Surrogate-model predictions

When Fm-3m RbF(100) on Fm-3m Li2S(110) is calculated with ML-estimated r2SCAN+rVV10, the work of separation is 0.48 J/m².
We ran ML-estimated r2SCAN+rVV10 on Cs₂GeF₆(111) (Fm-3m) on a Rb₂Se(111) (Fm-3m) substrate and found that its work of separation is 0.2 J/m².
When Li(100) (Im-3m) on a MoSe₂(0001) (P6₃/mmc) substrate is calculated with ML-estimated r2SCAN+rVV10 (remark: this method failed a lab check: work of separation), the work of separation is 0.93 J/m².
When Cmcm ScGe(001) on Fm-3m TbAs(100) is calculated with ML-estimated r2SCAN+rVV10, the work of separation is 1.23 J/m².
When TiB(001) (Pnma) on a Ti₅Te₄(100) (I4/m) substrate is calculated with ML-estimated r2SCAN+rVV10, the work of separation is 1.78 J/m².
We ran ML-estimated r2SCAN+rVV10 on Zr₅Te₄(110) (I4/m) on a LaRh₂(100) (Fd-3m) substrate and found that its work of separation is 2.05 J/m².
We ran ML-estimated r2SCAN+rVV10 on PdSe₂(001) (Pbca) on a SrHBr(001) (P4/nmm) substrate and found that its work of separation is 0.41 J/m².
When Ag₃Sn(001) (Pmmn) on a NaInSe₂(01-12) (R-3m) substrate is calculated with ML-estimated r2SCAN+rVV10 (remark: this method failed a lab check: work of separation), the work of separation is 0.53 J/m².
When Ag₂SeO₄(011) (Fddd) on a BeS(110) (F-43m) substrate is calculated with ML-estimated r2SCAN+rVV10, the work of separation is 1.1 J/m².
We ran ML-estimated r2SCAN+rVV10 on PdHg(110) (P4/mmm) on a Ni₃P(101) (I-4) substrate and found that its work of separation is 2.51 J/m².
We ran ML-estimated r2SCAN+rVV10 on Ti₂GaN(0001) (P6₃/mmc) on an Ir(100) (Fm-3m) substrate and found that its work of separation is 6.98 J/m².
When SrRuO₃(010) (Pnma) on a Bi₂OS₂(001) (P4/nmm) substrate is calculated with ML-estimated r2SCAN+rVV10 (remark: this method failed a lab check: work of separation), the work of separation is 1.78 J/m².
We ran ML-estimated r2SCAN+rVV10 on Nb₅Ge₃(110) (I4/mcm) on a SiO₂(01-11) (P3₂21) substrate (remark: this method failed a lab check: work of separation) and found that its work of separation is 2.52 J/m².
When C2/m TaAs2(20-1) on P213 PtAl(100) is calculated with ML-estimated r2SCAN+rVV10, the work of separation is 1.97 J/m².
When ScPd₃(100) (Pm-3m) on a LaSn₃(110) (Pm-3m) substrate is calculated with ML-estimated r2SCAN+rVV10, the work of separation is 2.65 J/m².
When TiGe₂(111) (Fddd) on a LaTe(100) (Fm-3m) substrate is calculated with ML-estimated r2SCAN+rVV10, the work of separation is 1.31 J/m².